## hexagonal titanium disilicide [P6222, hexagonal], neutral vacancy on the titanium sublattice, Ti-rich conditions
ML-DFT (r2SCAN) results
formation energy E_f: 3.97 eV

## tetragonal La4Zn2FeNiC2 [P4/mmm, tetragonal], neutral vacancy on the nickel sublattice, Ni-rich conditions
ML-DFT (r2SCAN) results
formation energy E_f: 1.49 eV